# Learned estimates of DFT results for possibly hypothetical materials

## Si solute in hcp Co at 400 K
ML-r2SCAN results
free energy of segregation to grain boundaries: -0.3 eV

## Ni(Ca) alloy at 900 K
ML-r2SCAN results
free energy of segregation to grain boundaries: -1.6 eV

## Ti(Ta) alloy at 400 K
ML-r2SCAN results
free energy of segregation to grain boundaries: -0.2 eV

## Co(Ge) alloy at 500 K
ML-r2SCAN results
free energy of segregation to grain boundaries: -0.3 eV

## Ta(Mg) alloy at 650 K
ML-r2SCAN results
free energy of segregation to grain boundaries: -0.6 eV

## Mo(Mn) alloy at 750 K
ML-r2SCAN results
free energy of segregation to grain boundaries: -0.4 eV

## N in Al at 400 K
ML-r2SCAN results
free energy of segregation to grain boundaries: -0.4 eV

## Al(Te) alloy at 650 K
ML-r2SCAN results
free energy of segregation to grain boundaries: -1.1 eV

## Y in Ir at 700 K
ML-r2SCAN results
free energy of segregation to grain boundaries: -1.5 eV

## Ir in Al at 750 K
ML-r2SCAN results
free energy of segregation to grain boundaries: -0.6 eV

## Ni(Rh) alloy at 400 K
ML-r2SCAN results
free energy of segregation to grain boundaries: -0.3 eV

## As in Cu at 550 K
ML-r2SCAN results
free energy of segregation to grain boundaries: -0.6 eV

## Ni(B) alloy at 700 K
ML-r2SCAN results
free energy of segregation to grain boundaries: -1.6 eV

## Tc in Ag at 700 K
ML-r2SCAN results
free energy of segregation to grain boundaries: 0.0 eV

## Cu(Hf) alloy at 750 K
ML-r2SCAN results
free energy of segregation to grain boundaries: -0.8 eV

## Co(Bi) alloy at 700 K
ML-r2SCAN results
free energy of segregation to grain boundaries: -1.1 eV

## H in Rh at 800 K
ML-r2SCAN results
free energy of segregation to grain boundaries: -0.4 eV

## Ni(K) alloy at 450 K
ML-r2SCAN results
free energy of segregation to grain boundaries: -2.0 eV

## Pd(P) alloy at 900 K
ML-r2SCAN results
free energy of segregation to grain boundaries: -1.2 eV

## Al(N) alloy at 550 K
ML-r2SCAN results
free energy of segregation to grain boundaries: -0.4 eV

## Y in Ti at 550 K
ML-r2SCAN results
free energy of segregation to grain boundaries: -0.3 eV

## Rh(Zr) alloy at 650 K
ML-r2SCAN results
free energy of segregation to grain boundaries: -0.6 eV

## Ta(La) alloy at 500 K
ML-r2SCAN results
free energy of segregation to grain boundaries: -1.4 eV

## Cu(Fe) alloy at 400 K
ML-r2SCAN results
free energy of segregation to grain boundaries: -0.2 eV